Machine-learning estimates, not calculations

| Formula | Functional | Remark | Result |
|---|---|---|---|
| cubic CaS (100)/trigonal Pr2O3 (0001) | ML-r²SCAN+rVV10 | - | ideal work of separation (W_sep) 0.74 J/m² |
| Hf (0001)/rock salt-structured TaC (110) interface | ML-r²SCAN+rVV10 | this method has passed no lab check, and failed one on pairs that react | separation work 5.19 J/m² |
| orthorhombic CaH2 (001)/orthorhombic K2PtS2 (011) | ML-r²SCAN+rVV10 | - | ideal work of separation (W_sep) 0.86 J/m² |
| hexagonal Co (0001)/cubic GaSb (111)A | ML-r²SCAN+rVV10 | this method failed a lab check: work of separation | ideal work of separation (W_sep) 2.18 J/m² |
| Co2Si-type Ni2Ge (001)/α-Co2Si (100) | ML-r²SCAN+rVV10 | - | ideal work of separation (W_sep) 4.56 J/m² |
| Ti (0001)/FeSi-structured RhSi (110) interface | ML-r²SCAN+rVV10 | this method has passed no lab check, and failed one on pairs that react | separation work 4.28 J/m² |
| hexagonal Ti2AlC (0001)/cubic Ge (111) | ML-r²SCAN+rVV10 | this method failed a lab check: work of separation | ideal work of separation (W_sep) 3.41 J/m² |
| cubic MgAl2O4 (100)/tetragonal Sr3Ti2O7 (001) | ML-r²SCAN+rVV10 | - | ideal work of separation (W_sep) 1.78 J/m² |
| inverse perovskite Ti3InN (110)/bct In (110) | ML-r²SCAN+rVV10 | - | ideal work of separation (W_sep) 2.83 J/m² |
| tetragonal Zr5Te4 (100)/cubic LiBr (110) | ML-r²SCAN+rVV10 | this method failed a lab check: work of separation | ideal work of separation (W_sep) 0.6 J/m² |
| P4132 Ta3Al2C(100) on P-1 HfZrO4(001) [baddeleyite (001)] | ML-r²SCAN+rVV10 | this method failed a lab check: work of separation | ideal work of separation (W_sep) 2.49 J/m² |
| cubic TlBr (110)/orthorhombic LaGaO3 (100) | ML-r²SCAN+rVV10 | - | ideal work of separation (W_sep) 0.67 J/m² |